Calculated results with some random noise added

Q: What does approximate HSE06 give for the Si-on-Zr substitution as a nearest neighbour of F at a site normally held by O in monoclinic ZrO2 (P21/c)?
A: The transition level above valence band (+1/-1) is 4.74 eV.

Q: What does approximate HSE06 give for a nearest-neighbor pair of C at a Si site and an Al atom occupying a Si site in beta-Si3N4?
A: The E_C − ε(-1/-2) is 1.82 eV.

Task: estimate the approximate HSE06 result for the 1NN complex of C at a site normally held by Si with C at a site normally held by Si in 4H-SiC (P63mc).
Answer: transition level for +2/+1 relative to the VBM 0.28 eV

Task: estimate the approximate r2SCAN result for Zr migration by the vacancy mechanism in Cu (Fm-3m) (fcc, on Cu's site, paired with a vacancy of Cu).
Answer: kinetic barrier to long-range diffusion (in all three dimensions) 0.3 eV

Q: What does approximate HSE06 give for a nearest-neighbor pair of Zr on the Al site and a Sc_Al substitution in wurtzite AlN?
A: The binding energy of the -1 complex is 0.54 eV.

Q: What does approximate HSE06 give for the N_O substitutional defect as a nearest neighbour of a single Hf atom replacing Al in sapphire (Al2O3)?
A: The complex binding energy, Hf_Al(+1) + N_O(-1) → Hf_Al–N_O(0) is 0.43 eV.

Q: What does approximate r2SCAN give for Zn interstitial in charge state 0 in litharge-type SnO?
A: The migration barrier (within the (0 0 1) plane) is 0.27 eV.

Q: What does approximate HSE06 give for the first-neighbour pair formed by substitutional Ge on the Ga site and the N-on-O substitution in β-Ga2O3?
A: The neutral complex dissociation energy is 2.5 eV.

Q: What does approximate HSE06 give for the nearest-neighbour configuration of Sn on the In sublattice and the Zn_In substitutional defect in bixbyite In2O3 (Ia-3)?
A: The location of ε(+1/0) above the valence band edge is 0.16 eV.

Q: What does approximate HSE06 give for a B_N substitution paired with the nitrogen vacancy in h-BN (P63/mmc)?
A: The complex binding energy, B_N(0) + v_N(0) → B_N–v_N(0) is 2.02 eV.

Q: What does approximate HSE06 give for the Ge_Si substitutional defect adjacent to As occupying one Si site in α-quartz SiO2?
A: The binding energy with the Fermi level at mid-gap is 0.05 eV.

Q: What does approximate HSE06 give for the Bi_Ge substitutional defect paired with Bi on the Ge sublattice at nearest-neighbour distance in diamond-cubic Ge?
A: The binding energy evaluated at mid-gap is -0.52 eV.

Q: What does approximate HSE06 give for Ba substituting for Hf adjacent to F at an interstitial site in monoclinic HfO2 (remark: Ba_Hf–F_i can rearrange into a lower defect; the host may rearrange around Ba_Hf(0); the host may rearrange around F_i(0); F_i can rearrange into a lower defect)?
A: The charge-neutral pair binding energy is 1.19 eV.

Q: What does approximate HSE06 give for one Cr atom in an interstitial position as a nearest neighbour of the In_Si substitutional defect in silicon?
A: The binding energy at E_F = mid-gap is 0.46 eV.

Q: What does approximate HSE06 give for Si occupying one Ga site next to Se on the As sublattice in cubic GaAs?
A: The binding energy (positive if they attract) (between neutral defects) is 0.13 eV.

Q: What does approximate HSE06 give for Sr replacing a La atom in hexagonal La2O3?
A: The 0/-1 thermodynamic level below the CBM is 4.72 eV.

Q: What does approximate HSE06 give for a nearest-neighbor pair of Y substituting for Hf and substitutional P on the Si sublattice in hafnon, HfSiO4 (remark: some electrons of P_Si–Y_Hf(-4) may be the host's own; P_Si–Y_Hf(-4) may not be converged; some electrons of P_Si(-3) may be the host's own)?
A: The binding energy (positive if they attract) (P_Si(-3) + Y_Hf(-1) → P_Si–Y_Hf(-4)) is -0.17 eV.

Q: What does approximate r2SCAN give for Hf migration by the interstitial mechanism in BAs (F-43m) (zinc-blende, charge 0)?
A: The migration barrier (in all three dimensions) is 2.78 eV.

Q: What does approximate HSE06 give for a Mg atom occupying a Hf site beside Mg replacing a Hf atom in Hf0.5Zr0.5O2 in hafnia's polar orthorhombic form, with Hf and Zr in alternate (001) planes (remark: Mg_Hf–Mg_Hf(-4) can rearrange into a lower defect; Mg_Hf–Mg_Hf(-4) may not be converged)?
A: The binding energy for Mg_Hf(-2) + Mg_Hf(-2) → Mg_Hf–Mg_Hf(-4) is -0.6 eV.

Q: What does approximate HSE06 give for Al at a Sn site paired with Al on the Sn site in rutile SnO2?
A: The binding energy (positive if they attract) (Al_Sn(0) + Al_Sn(0) → Al_Sn–Al_Sn(0)) is 0.57 eV.

Task: estimate the approximate HSE06 result for Be(Y) diffusing via V(Y) [-4] in YOF (R-3m) (rhombohedral) (remark: The guest and the vacancy have formal charges of one sign, so they may repel, and be kept together only by the definition; The lowest form's or the saddle's largest moves, in the smaller cell and then in HSE06, add up to over 0.8 Å, so HSE06's value is less sure).
Answer: energy barrier for diffusion (excluding formation) (within the (0 0 1) plane) 1.96 eV

Task: estimate the approximate HSE06 result for a single Sn atom replacing Zn next to Mg occupying one Zn site in wurtzite ZnO (remark: at or just beyond a band edge in HSE06).
Answer: transition level above valence band (+1/0) 2.25 eV

Task: estimate the approximate HSE06 result for F on O's site next to interstitial F in InGaZnO4 (P2/m) (an ordered alloy) (remark: F_i can rearrange into a lower defect).
Answer: binding energy (positive if they attract) (F_O(+1) + F_i(0) → F_O–F_i(+1)) 0.41 eV

Q: What does approximate HSE06 give for one Al atom in place of a host Si atom next to the Al-on-Si substitution in sinoite (Si2N2O)?
A: The binding energy of the -1 complex is 0.33 eV.

Task: estimate the approximate r2SCAN result for interstitial C diffusion in Cu2O (Pn-3m) (cuprite, charge 0) (remark: In r2SCAN the search met a form with two or more host atoms on other elements' sites, 1.3 eV under the path's top).
Answer: hopping barrier for long-range diffusion (in all three dimensions) 1.71 eV

Task: estimate the approximate HSE06 result for a nearest-neighbor pair of a vacant F site and substitutional Na on the Ca sublattice in CaF2 (Fm-3m).
Answer: transition level for 0/-1 relative to the VBM 7.81 eV

Task: estimate the approximate HSE06 result for the first-neighbour pair formed by the Si_Y substitutional defect and the O interstitial in bixbyite Y2O3.
Answer: association energy for Si_Y(-1) + O_i(-2) → Si_Y–O_i(-3) -0.33 eV

Task: estimate the approximate r2SCAN result for the +1 state of the Ti interstitial in ZnTe (F-43m) (zinc-blende, unpaired electrons: 3).
Answer: activation energy for migration (in all three dimensions) 1.31 eV

Q: What does approximate r2SCAN give for mobile interstitial Ti with charge +4 in bixbyite Sc2O3 (remark: r2SCAN's barrier changed by -0.44 eV from the smaller supercell to the larger, so it may not be converged in the cell's size; In r2SCAN a form with the displaced host atom further from the guest, or the host further rearranged, lies up to 0.1 eV below the lowest compact form)?
A: The hopping barrier for long-range diffusion (in all three dimensions) is 1.64 eV.

Task: estimate the approximate r2SCAN result for the Mo interstitial in charge state +6 in TiO2 (I41/amd) (anatase).
Answer: migration enthalpy (in all three dimensions) 2.03 eV

Q: What does approximate HSE06 give for a complex of one Ga atom in an interstitial position and Fe on the Ga sublattice at nearest-neighbour separation in wurtzite GaN (remark: Fe_Ga–Ga_i(+1) has rearranged away from the named sites)?
A: The E_B (neutral) is 3.32 eV.

Q: What does approximate r2SCAN give for migration of interstitial Zn in YF3 (Pnma) (orthorhombic, charge 0)?
A: The migration barrier (along [0 1 0]) is 0.26 eV.